Task: estimate the ML-r²SCAN + SOC result for C₄H₄Mo₂Br₂S₆ (Pbca).
Answer: conduction spin splitting coefficient α 0.000 eV Å

Q: What does ML-r²SCAN + SOC give for NaBaI₃ (P2₁/c)?
A: The conduction spin splitting coefficient α is 0.000 eV Å.

Q: What does ML-r²SCAN + SOC give for Pb₂O₃ (Pnma)?
A: The conduction spin splitting coefficient α is 0.000 eV Å.

Q: What does ML-r²SCAN + SOC give for CsK₆RbLi₄I₄O₁₈ (P1̄)?
A: The conduction spin splitting coefficient α is 0.000 eV Å.

Task: estimate the ML-r²SCAN + SOC result for Ce2La2O7 (Fd-3m).
Answer: conduction spin splitting coefficient α 0.000 eV Å

Task: estimate the ML-r²SCAN + SOC result for BaMnThO₄ (P2₁/m).
Answer: conduction spin splitting coefficient α 0.000 eV Å

Task: estimate the ML-r²SCAN + SOC result for Cs2NaTlBr4 (P2/m).
Answer: conduction spin splitting coefficient α 0.000 eV Å

Q: What does ML-r²SCAN + SOC give for Cd₂Se₃O₈ (P3c1)?
A: The conduction spin splitting coefficient α is 0.089 eV Å.